Calculated results with some random noise added

crystal  space group  case  functional  result
4H-SiC  -  B at a site normally held by C adjacent to the B-on-C substitution  approximate HSE06  CBM-referenced depth of ε(+1/0) 3.46 eV
wurtzite GaN  P63mc  first-neighbour pair formed by Ga at an interstitial site and As at a site normally held by N  approximate HSE06  transition level below conduction band (+3/+1) 1.14 eV
β-Si3N4  -  Mg_Si substitution  approximate HSE06  transition level below conduction band (-1/-2) 4.49 eV
monoclinic HfO2  P21/c  nearest-neighbor pair of Sn at a Hf site and Lu replacing a Hf atom  approximate HSE06  ε(-1/-3) measured down from the conduction band edge 0.68 eV